formula, functional, remark, result
amorphous Sn66W18Ga16 oxide, ML-r2SCAN with HSE06's shift, a learned potential made the glass; this method failed a lab check, estimated Tauc gap 3.28 eV
amorphous Co64B21Ni15, ML-r2SCAN, a learned potential made the glass, density 8.37 g/cm³